1. Zn3TeS2 [Fdd2], neutral Zn-site vacancy, Zn-rich: ML-r2SCAN defect formation energy 3.21 eV
2. YBiS3 [P42/n], temperature: 300: ML-r2SCAN+rVV10 r2SCAN-BTE orientationally averaged lattice thermal conductivity at 300 K in the isotopically pure limit 1.59 W/(m·K)